These calculated values have been blurred a little, so none is exact

With approximate HSE06, we obtain for a nearest-neighbor Al_{Zr}–La_{Zr} pair in monoclinic ZrO2 [P21/c] a pair binding energy for EF = Ev + Eg/2 (> 0 is attractive) of 0.55 eV.
Calculations on Au interstitial migration in GaP (-1 charge state) with approximate HSE06 yield a migration barrier in all three dimensions of 1.32 eV.
With approximate HSE06, we obtain for Be on Al's site next to C on N's site in wurtzite AlN [P63mc] (remark: Be_Al–C_N(+6) can rearrange into a lower defect; Be_Al–C_N(+6) may not be converged; C_N(+5) may not be converged) a pair binding energy for Be_{Al}^{×} + C_{N}^{•••••} + h⁺ -> (Be_{Al}-C_{N})^{••••••} (> 0 is attractive) of 3.97 eV.
Calculations on diffusion of Ti-site Mn via Ti vacancies in C54 TiSi2 [Fddd] with approximate r2SCAN yield a migration energy along [0 1 1] of 3.63 eV.
Calculations on a nearest-neighbor P_{C}–Ti_{Si} pair in 4H-SiC with approximate HSE06 yield a (+/0) donor level above the valence band of 2.18 eV.
Calculations on diffusion of Ga-site Zr via Ga vacancies in GaSb (-2 charge state) with approximate HSE06 yield a migration barrier at least along [1 2 -1] of 1.77 eV.
With approximate HSE06, we obtain for a nearest-neighbor Ga_{Si}–N_{O} pair in α-quartz SiO2 (remark: the host may rearrange around Ga_Si–N_O(+3); Ga_Si–N_O(+3) may not be converged) a pair binding energy for Ga_{Si}^{•} + N_{O}^{•} + h⁺ -> (Ga_{Si}-N_{O})^{•••} (> 0 is attractive) of 3.93 eV.
With approximate HSE06, we obtain for a nearest-neighbor Ti_{Hf}–V_{Hf} pair in m-HfO2 (remark: Ti_Hf–v_Hf(-4) may not be converged; some electrons of Ti_Hf–v_Hf(-5) may be the host's own; Ti_Hf–v_Hf(-5) may not be converged; Ti_Hf–v_Hf can rearrange into a lower defect) a (4-/5-) transition level above the valence band of 4.57 eV.
Calculations on Mg migration by the interstitial mechanism in InGaAs2 [P-4m2] (ordered zinc-blende, charge +2) with approximate r2SCAN yield a migration energy in the (0 0 1) plane of 0.72 eV.
Calculations on C on B's site next to Si on B's site in h-BN [P63/mmc] with approximate HSE06 yield a pair binding energy for C_{B}^{×} + Si_{B}′ -> (C_{B}-Si_{B})′ (> 0 is attractive) of 0.38 eV.
Calculations on a nearest-neighbor Al_{Ga}–H_{i} pair in GaN with approximate HSE06 yield a pair binding energy for neutral pair from neutral constituents (> 0 is attractive) of 0.34 eV.
With approximate HSE06, we obtain for a nearest-neighbor Ge_{Si}–Li_{i} pair in Si a pair binding energy for neutral pair from neutral constituents (> 0 is attractive) of 0.22 eV.
Calculations on a nearest-neighbor Zn_{In}–H_{i} pair in InP with approximate HSE06 yield a pair binding energy for neutral pair from neutral constituents (> 0 is attractive) of 1.75 eV.
Calculations on As on C's site in C [Fd-3m] with approximate HSE06 yield a (+/0) donor level below the conduction band of -0.11 eV.
With approximate HSE06, we obtain for a nearest-neighbor O_{F}–V_{F} pair in CaF2 [Fm-3m] a pair binding energy for O_{F}^{×} + V_{F}^{•} -> (O_{F}-V_{F})^{•} (> 0 is attractive) of 0.01 eV.
With approximate HSE06, we obtain for a nearest-neighbor Si_{N}–O_{i} pair in β-Si3N4 (remark: Si_N–O_i can rearrange into a lower defect; the host may rearrange around O_i(-2)) a pair binding energy for EF = Ev + Eg/2 (> 0 is attractive) of 3.09 eV.
With approximate HSE06, we obtain for C on Al's site next to F on O's site in α-Al2O3 [R-3c] (remark: C_Al–F_O can rearrange into a lower defect) a pair binding energy for C_{Al}^{•} + F_{O}^{•} -> (C_{Al}-F_{O})^{••} (> 0 is attractive) of 0.22 eV.
With approximate HSE06, we obtain for a nearest-neighbor Ge_{La}–V_{O} pair in hexagonal La2O3 [P-3m1] a pair binding energy for neutral pair from neutral constituents (> 0 is attractive) of 2.51 eV.
With approximate HSE06, we obtain for a nearest-neighbor Ca_{Ga}–Li_{Ga} pair in monoclinic Ga2O3 a pair binding energy for Ca_{Ga}′ + Li_{Ga}^{•} -> (Ca_{Ga}-Li_{Ga})^{×} (> 0 is attractive) of 1.46 eV.
With approximate HSE06, we obtain for a nearest-neighbor C_{S}–Mo_{W} pair in 2H-WS2 [P63/mmc] a pair binding energy for n-type limit, EF = Ec (> 0 is attractive) of -0.09 eV.
With approximate HSE06, we obtain for a nearest-neighbor Al_{Hf}–H_{i} pair in HfZrO4 [Pc] (ordered mixed crystal) a (+/0) donor level above the valence band of 0.33 eV.
Calculations on Ga on In's site next to interstitial F in bixbyite In2O3 [Ia-3] with approximate HSE06 (remark: Ga_In–F_i can rearrange into a lower defect; F_i can rearrange into a lower defect) yield a pair binding energy for Ga_{In}^{×} + F_{i}^{×} -> (Ga_{In}-F_{i})^{×} (> 0 is attractive) of 0.7 eV.
With approximate r2SCAN, we obtain for Al interstitial migration in tetragonal SnO [P4/nmm] (+3 charge state) (remark: The lowest form's or the saddle's largest moves, in the smaller cell and then in HSE06, add up to over 0.8 Å, so HSE06's value is less sure) a migration energy in the (0 0 1) plane of 1.36 eV.
With approximate HSE06, we obtain for P on Si's site next to a vacancy of Hf in HfSiO4 [I41/amd] (remark: the host may rearrange around P_Si–v_Hf(+1); P_Si–v_Hf can rearrange into a lower defect) a pair binding energy for P_{Si}^{•} + V_{Hf}^{×} -> (P_{Si}-V_{Hf})^{•} (> 0 is attractive) of 0.67 eV.
With approximate r2SCAN, we obtain for Br interstitial migration in rhombohedral LiTaO3 [R3c] (-1 charge state) (remark: In r2SCAN another form that isn't compact lies up to 0.5 eV below the one that the barrier counts from; The lowest form's or the saddle's largest moves, in the smaller cell and then in HSE06, add up to over 0.8 Å, so HSE06's value is less sure) a migration barrier in all three dimensions of 0.52 eV.
With approximate HSE06, we obtain for a nearest-neighbor O_{i}–O_{i} pair in cubic Y2O3 a pair binding energy for O_{i}^{•} + O_{i}^{•} -> (O_{i}-O_{i})^{••} (> 0 is attractive) of -0.22 eV.
With approximate HSE06, we obtain for a nearest-neighbor Sc_{Mg}–Sc_{Mg} pair in MgO a (2+/+) double donor level below the conduction band of 1.17 eV.
Calculations on Si on As's site next to interstitial H in cubic BAs [F-43m] with approximate HSE06 yield a pair binding energy for n-type limit, EF = Ec (> 0 is attractive) of -0.53 eV.
Calculations on B on Be's site next to F on O's site in wurtzite BeO [P63mc] with approximate HSE06 (remark: B_Be–F_O can rearrange into a lower defect) yield a (0/-) acceptor level above the valence band of 7.63 eV.
Calculations on Sn migration by the vacancy mechanism in Ru [P63/mmc] (hcp, on Ru's site, paired with a vacancy of Ru) with approximate r2SCAN yield a migration barrier at least along [1 0 0] of 2.48 eV.
Calculations on Mg on Sc's site next to Mg on Sc's site in cubic Sc2O3 [Ia-3] with approximate HSE06 yield a (0/2-) transition level below the conduction band of 4.06 eV.
Calculations on diffusion of Cu-site Re via Cu vacancies in Cu with approximate r2SCAN (remark: The lowest form has the vacancy as far from the guest as the definition allows, so they may repel, and be kept together only by the definition) yield a migration barrier in all three dimensions of 1.51 eV.